These calculated values have been blurred a little, so none is exact.

Note that the approximate HSE06 total energy with the impurity replacing Sb in the first atomic layer of GaSb minus that with it at the main interface site for C_Sb at the InAs/GaSb(001) interface (sheet concentration of 1.33×10¹⁴ atoms/cm²) is 0.04 eV.
In the case of C replacing Ge or Si at the interface between Ge and the Si(111) substrate (sheet concentration of 1.95×10¹⁴ atoms/cm²), the substitutional impurity energy in the bulk of the silicon, referenced to the principal interfacial site from approximate r²SCAN is 0.05 eV.
In the approximate HSE06 description of H as an interstitial at the interface of Si0.5Ge0.5 on Ge(001) (1.55×10¹⁴ per cm²) (remark: the alloy is an ordered stand-in), the interstitial energy in the germanium interior with respect to the main interface site is about 0.12 eV.
The approximate HSE06 data give the substitutional impurity energy in the bulk of the germanium, referenced to the principal interfacial site for Ga in place of Ge or Si at the interface of Ge on Si(001) (1.69×10¹⁴ per cm²) as -0.1 eV.
Next is Si0.5Ge0.5 on (001) Si with Be substitution for either Ge or Si at the interface (sheet concentration of 1.69×10¹⁴ atoms/cm²) (remark: the alloy is an ordered stand-in), where approximate r²SCAN puts the relative energy (Ge site in the 2nd atomic layer of Si0.5Ge0.5 vs. main interface site) at 0.06 eV.
Approximate r²SCAN ΔE (substituting for Si in Si atomic layer 2, relative to the main interface site) for B replacing Ge or Si at the interface between Ge and the Si(001) substrate (sheet concentration of 1.69×10¹⁴ atoms/cm²): 0.1 eV.
For P_As at the AlAs/GaAs(001) interface (sheet concentration of 1.56×10¹⁴ atoms/cm²), approximate r²SCAN gives the energy change on moving the impurity from the main interface site to the As site in the 7th atomic layer of GaAs as 0.2 eV.
Note on Bi in place of N at the interface of Al0.25Ga0.75N on GaN(0001) (2.85×10¹⁴ per cm²): E_rel (N site, Al0.25Ga0.75N interior, main interface site = 0) with approximate r²SCAN is 0.45 eV.
Q: What is the approximate r²SCAN E_rel (Al site, AlAs interior, main interface site = 0) for Zn substituting for Al or Ga at the AlAs/GaAs(001) interface (sheet concentration of 1.56×10¹⁴ atoms/cm²)? A: about 0.2 eV.
Our approximate r²SCAN estimate of the site energy w.r.t. the main interface site (substitutional, 1st Ge atomic layer) for Al replacing Ge or Si at the interface between Ge and the Si(001) substrate (sheet concentration of 1.69×10¹⁴ atoms/cm²) is 0.2 eV.
The short answer is that the approximate r²SCAN E_rel (Si site, Si0.25Ge0.75 interior, main interface site = 0) for tellurium replacing germanium or silicon at the interface between the Ge layer and the Si0.25Ge0.75(001) substrate (sheet concentration of 1.59×10¹⁴ atoms/cm²) (remark: the alloy is an ordered stand-in) is about 0.1 eV.
Next is GaAs on Ge(001) with In incorporated on Ge sites at the interface (sheet concentration of 1.55×10¹⁴ atoms/cm²), where approximate HSE06 puts the site energy w.r.t. the main interface site (substitutional, 1st Ge atomic layer) at 0.0 eV.
With exchange and correlation described by approximate r²SCAN, the E(As site, GaAs atomic layer 3) − E(main interface site) for Se_As at the Al0.5Ga0.5As/GaAs(001) interface (sheet concentration of 1.56×10¹⁴ atoms/cm²) is about 0.08 eV.
